Surrogate-model predictions

* diamond-cubic C (space group Fd-3m), Si hopping between interstitial positions, q=+2: ML-HSE06 hybrid DFT migration barrier 2.09 eV
* anatase TiO2 (space group I41/amd), P hopping between interstitial positions, q=+3: estimated r2SCAN meta-GGA migration barrier 1.65 eV
* ZrO2 (space group P21/c), Au migration by the interstitial mechanism, monoclinic, charge +1: surrogate r2SCAN meta-GGA migration barrier 2.32 eV
* 4H-SiC (space group P63mc), Ru hopping between interstitial positions, q=+3: ML-HSE06 hybrid DFT migration barrier 3.13 eV
* θ-Al2O3 (space group C2/m), Cu hopping between interstitial positions, q=0: ML-predicted HSE06 hybrid DFT migration barrier 0.17 eV
* rutile SnO2 (space group P42/mnm), Ge hopping between interstitial positions, q=+2: ML-estimated HSE06 hybrid DFT migration barrier 0.72 eV
* ordered zincblende Si0.5Ge0.5 (space group F-43m), Co hopping between interstitial positions, q=+2: estimated r2SCAN meta-GGA migration barrier 0.6 eV
* cuprite Cu2O (space group Pn-3m), Co hopping between interstitial positions, q=+2: estimated r2SCAN meta-GGA migration barrier 0.56 eV